Estimates for ideal, clean interfaces

- cubic RbBr(110) with a SiO2(100) (P41212) overlayer: estimated r2SCAN+rVV10 work of separation 1.57 J/m²
- hexagonal CdBr2(0001) [4H polytype] with a cubic NiAl(111) overlayer: estimated r2SCAN+rVV10 (remark: this method failed a lab check: work of separation) work of separation 0.76 J/m²
- tetragonal V3B2(110) with a monoclinic CuAl(001) overlayer: estimated r2SCAN+rVV10 work of separation 4.08 J/m²
- tetragonal MoSi2(001) with a cubic MgCu2(110) overlayer: estimated r2SCAN+rVV10 work of separation 3.11 J/m²
- orthorhombic Gd3NbO7(111) with a trigonal MgAl2C2(10-11) overlayer: estimated r2SCAN+rVV10 work of separation 1.86 J/m²
- cubic Pt(111) with a cubic Cr(100) overlayer: estimated r2SCAN+rVV10 work of separation 5.07 J/m²
- P6/mmm ZrB2(11-20) on P63/mmc Co(10-11): estimated r2SCAN+rVV10 work of separation 4.05 J/m²
- monoclinic XeF4(10-2) with a hexagonal WSe2(0001) overlayer: estimated r2SCAN+rVV10 work of separation 0.2 J/m²
- rhombohedral LiPb(11-20) with an orthorhombic ZrPtGe(001) overlayer: estimated r2SCAN+rVV10 work of separation 1.85 J/m²
- hexagonal Na3Sb(0001) with an orthorhombic BaCO3(100) overlayer: estimated r2SCAN+rVV10 work of separation 0.75 J/m²
- Im-3m Ir3Ge7(100) on P6/mmm TaB2(10-12): estimated r2SCAN+rVV10 work of separation 3.22 J/m²
- hexagonal GaN(11-20) with an orthorhombic CaSnO3(001) overlayer: estimated r2SCAN+rVV10 work of separation 1.64 J/m²
- hexagonal Ta2AlC(0001) with a hexagonal NbN(10-11) overlayer: estimated r2SCAN+rVV10 work of separation 4.62 J/m²
- orthorhombic NdScO3(100) with a cubic GaAs(110) overlayer: estimated r2SCAN+rVV10 work of separation 1.35 J/m²
- tetragonal CoPt(001) with a cubic Ta(110) overlayer: estimated r2SCAN+rVV10 work of separation 5.96 J/m²
- P4/mbm Mo3B2(201) on P63/m Ti3Se4(10-10): estimated r2SCAN+rVV10 work of separation 2.14 J/m²
- R-3m Sb(0001) on Fm-3m K2Te(111): estimated r2SCAN+rVV10 (remark: this method failed a lab check: work of separation) work of separation 0.2 J/m²
- orthorhombic Na3AgO2(110) with a tetragonal Pt2Si(100) overlayer: estimated r2SCAN+rVV10 (remark: this method failed a lab check: work of separation) work of separation 1.47 J/m²
- monoclinic ZrMo2O8(11-1) with a hexagonal Tc(0001) overlayer: estimated r2SCAN+rVV10 (remark: this method failed a lab check: work of separation) work of separation 2.01 J/m²
- P6/mmm MgB2(0001) on P6/mmm SrPd5(0001): estimated r2SCAN+rVV10 work of separation 4.06 J/m²
- hexagonal WC(10-11) with an orthorhombic NiB(111) overlayer: estimated r2SCAN+rVV10 work of separation 4.38 J/m²
- rhombohedral Ni3Se2(10-11) with a hexagonal TaGe2(0001) overlayer: estimated r2SCAN+rVV10 work of separation 2.12 J/m²
- Pnma IrGe(001) on Imm2 Cu2GeTe3(121): estimated r2SCAN+rVV10 work of separation 1.42 J/m²
- cubic Cu(100) with an orthorhombic CoB(001) overlayer: estimated r2SCAN+rVV10 work of separation 3.71 J/m²